Properties predicted by machine learning (not calculations):

With ML-r2SCAN+rVV10, we obtain for monoclinic Y4Bi2SbSe (P2/m) a bulk modulus B of 67 GPa.
Calculations on triclinic Ga2CoPt2CuAl2 (P1) with ML-r²SCAN yield a ΔH_f of -0.57 eV/atom.
With ML-r2SCAN with HSE06 band edges, we obtain for Ta5B6 on a BP (001) substrate (remark: this method failed a lab check) a φ_Bn of 1.23 eV.
Calculations on VN3S2Cl2 (P-1) with ML-HSE yield a predicted E_g of 1.74 eV.
Calculations on Ca6Ag5Ge (Cmmm) with ML-r²SCAN yield a ΔH_f of -0.34 eV/atom.
With ML-r²SCAN, we obtain for a crystalline Ru3BaC4 gate on a-HfO2 (remark: a learned potential made the glass) an unrelaxed W_ad of 2.03 J/m².
Calculations on amorphous 52.7Al2O3-39.7ZrO2-7.6BaO (mol%) with ML-r2SCAN+rVV10 (remark: a learned potential made the glass) yield a per-atom formation energy of -3.35 eV/atom.
Calculations on rhombohedral Zr6Cr7 (R-3m) with ML-HSE yield a predicted E_g of 0.00 eV.
With ML-r²SCAN, we obtain for tetragonal BaCa12 (I4/mmm) a plasma frequency ω_p of 2.64 eV.
With ML-r2SCAN+rVV10, we obtain for hexagonal MoB2S4 (P-6) a ΔH_f of -0.71 eV/atom.
Calculations on the ZrSiSe/GaS monolayer junction with ML-r2SCAN+rVV10 with HSE06 band edges (remark: this method failed a lab check) yield a φ_Bn of 1.35 eV.
With ML-r²SCAN, we obtain for the (10-14) surface of ZnBe4Te5 (R3m) an ionization potential of 5.44 eV.
With ML-r²SCAN, we obtain for the (211) surface of LaB6 (Pm-3m) a vacuum work function of 3.87 eV.
With ML-r2SCAN+rVV10, we obtain for Nb3Si2 (100) on AlP (110) (remark: this method failed a lab check) a work of separation W_sep of 2.36 J/m².
Calculations on the (150) surface of orthorhombic Mn3FeGe3 (Cmcm) with ML-r²SCAN yield a surface energy of 1.19 J/m².
With ML-r²SCAN, we obtain for tetragonal Hg2SnGeP4 (I-4) a hole eff. mass of 0.34 m0.